Machine-learning estimates for materials that may not exist:

- Te(10-10) on top of RbHoO2(0001): ML-r2SCAN+rVV10 with HSE06 band edges (remark: 4f levels left out) valence offset (film less substrate) 0.34 eV
- K3BaAg4PS7 in Cm: ML-r2SCAN predicted band gap 1.46 eV
- YAg2GaS4 in P1, Ni on Ag's site: ML-HSE06 (remark: further charges may be stable) transition level above valence band (0/-1) 1.81 eV
- TaNb3S6 in P6322: ML-r2SCAN and r2SCAN+rVV10 electronic permittivity 16.2
- calcium monosulfide in No. 62, neutral missing S atom (v_S), S-rich conditions: ML-r2SCAN+rVV10 defect formation energy 5.22 eV
- Sn5Rh4Mg in No. 12: ML-r2SCAN energy of formation -0.45 eV per atom
- MgZn2-type Tc2Y, (0001)-oriented surface: ML-RPBE adsorption energy of N by RPBE -1.08 eV
- NbTi5 in No. 8, Nb–Ti antisite pair, charge: 0: ML-r2SCAN energy to exchange two nearby atoms -0.11 eV
- film of Nb2AlC on AlGaN2(10-10): ML-r2SCAN interface energy 0.23 J/m²
- a-Si0.85Ba0.15O1.85: ML-r2SCAN+rVV10 (remark: a learned potential made the glass) formation energy -3.04 eV/atom
- Ta3VO6 in No. 148: ML-r2SCAN+U mean electron mass 4.6 electron masses
- TaV2Si in Ama2: ML-r2SCAN energy of formation -0.44 eV per atom
- palladium monotelluride in No. 225, (211)-oriented surface: ML-r2SCAN surface energy 0.46 J/m²
- ReMgB4 in No. 55: ML-r2SCAN plasma frequency 2.53 eV
- Be8MgC3N2 in No. 164: ML-r2SCAN mean electron mass 0.46 electron masses
- Mg2TaTi2MnGa2 in Pm: ML-r2SCAN plasma frequency 2.29 eV
- ZnSr2SbP in No. 11, (001)-oriented surface: ML-r2SCAN+rVV10 surface energy 0.61 J/m²
- AgAlO2 in Pna21, neutral O vacancy, O-rich: ML-r2SCAN+rVV10 defect formation energy 4.61 eV
- rutile-type SnO2(100) with a Mo(110) overlayer: ML-r2SCAN+rVV10 with HSE06 band edges electron barrier -0.50 eV
- Ca5Al6O14 in Cmc21: ML-r2SCAN mean electron mass 0.47 electron masses
- Ga7InMg8Ag16F56 in No. 12: ML-r2SCAN mean lattice thermal conductivity with one isotope of each element at 300 K by the Boltzmann equation in r2SCAN 1.00 W/(m K)
- CaCu2CeO4 in Pbcm, (010) surface: ML-r2SCAN ionization potential 4.42 eV
- Ti3Si5As in C2: ML-HSE06 predicted band gap 0.00 eV
- film of ZrCu5 on GaAs(001): ML-r2SCAN with HSE06 band edges (remark: this method failed a lab check) electron barrier 0.47 eV
- MoTaO4 in No. 80: ML-r2SCAN shear modulus 76 GPa
- a-Sb0.42Se0.49S0.09: ML-r2SCAN with HSE06's shift (remark: a learned potential made the glass; this method failed a lab check) predicted Tauc gap 1.37 eV
- CsSiTe2 in No. 137, migration of the Te interstitial, ion charge: 1, path: the easiest: ML-HSE06 on a learned potential's paths migration barrier 0.36 eV
- bismuth orthoarsenate in No. 15, As-site Se (Se_As): ML-HSE06 (remark: further charges may be stable) transition level above valence band (0/-1) 3.16 eV
- InxAl1−xAs (x = 0.6875)/AlAs1−xSbx (x = 0.6875) heterostructure, pseudomorphic on InP(001): ML-HSE06 with spin–orbit coupling (remark: this method failed a lab check) electron barrier from the first layer into the second 0.65 eV
- film of V3Ge on c-BN(001): ML-r2SCAN interface energy 3.42 J/m²
- Hf2KN3 in No. 139, K-site Sr (Sr_K): an ML model of the study of a defect (r2SCAN, against HSE06's band edges, with one trapped carrier's self-interaction removed) (remark: further charges may be stable) defect's formation energy in mid-gap, under the growth that favours it -0.42 eV
- amorphous Te76Bi24 oxide: ML-r2SCAN+rVV10 (remark: a learned potential made the glass) Young's modulus 42.1 GPa